# Properties predicted by machine learning for materials that may not exist (not first-principles results)

We ran ML-DFT-r2SCAN on SrCa(CO₃)₂ in P2₁/m and found that its Fröhlich α (holes) is 9.0.
When Ca₃GeO in Imma is calculated with ML-r2SCAN+rVV10 and r2SCAN, the Fröhlich α (holes) is 0.306.
When MgW2O7 in P-1 is calculated with ML-DFT-r2SCAN, the Fröhlich α (holes) is 5.6.
When Li2Er2Ta2BeS8 in Pnma is calculated with ML-DFT-r2SCAN, the Fröhlich α (holes) is 1.36.
When ZnTiSiO₅ in Cc is calculated with ML-DFT-r2SCAN, the Fröhlich α (holes) is 4.9.
We ran ML-DFT-r2SCAN on NaCrN2H in Pbcm and found that its Fröhlich α (holes) is 1.81.
We ran ML-r2SCAN+rVV10 and r2SCAN on Cs₃NbSe₄ in I-43m and found that its Fröhlich α (holes) is 5.2.
When Ba₃GaN₃HF in Pnma is calculated with ML-DFT-r2SCAN, the Fröhlich α (holes) is 3.9.
We ran ML-r2SCAN+rVV10 and r2SCAN on Zn₅SeTe₄ in R3m and found that its Fröhlich α (holes) is 0.59.
We ran ML-DFT-r2SCAN on Cs₂LiInF₆ in R-3m and found that its Fröhlich α (holes) is 19.7.
When MgInAgHg₅S₈ in I-42m is calculated with ML-DFT-r2SCAN, the Fröhlich α (holes) is 1.38.
When K₂MgBe₂C₂S₁₀ in C2/c is calculated with ML-DFT-r2SCAN, the Fröhlich α (holes) is 4.5.